ZnTi4As6O24 [R-3]
functional: ML-r2SCAN
conduction-band effective mass along c: 16.1 mₑ

Sr3(GaO3)As [P63/mmc]
functional: ML-r2SCAN
conduction-band effective mass along c: 0.31 mₑ

Bi2Ga3ZnSe2 [P-4m2]
functional: ML-r2SCAN
conduction-band effective mass along c: 0.118 mₑ

KSr4Lu3O9 [Ama2]
functional: ML-r2SCAN
conduction-band effective mass along c: 0.60 mₑ

Hg3SiS2F6 [P-3m1]
functional: ML-r2SCAN+rVV10
conduction-band effective mass along c: 0.72 mₑ

HgNa2Cs2Sb2 [R-3m]
functional: ML-r2SCAN+rVV10
conduction-band effective mass along c: 0.270 mₑ

Zn8Sr2Te5Se5 [Aem2]
functional: ML-r2SCAN+rVV10
conduction-band effective mass along c: 0.30 mₑ

Co2Al4O10 [Pnnm]
functional: ML-r2SCAN
conduction-band effective mass along c: 5.7 mₑ

F6H11N3 [C2/c]
functional: ML-r2SCAN+rVV10
conduction-band effective mass along c: 0.62 mₑ

BaHg2O3 [P321]
functional: ML-r2SCAN
conduction-band effective mass along c: 0.75 mₑ

TiBiKO4 [P21/c]
functional: ML-r2SCAN+rVV10
conduction-band effective mass along c: 2.01 mₑ

Sr2Pb2LiFeO6 [Pnc2]
functional: ML-r2SCAN+U
conduction-band effective mass along c: 1.27 mₑ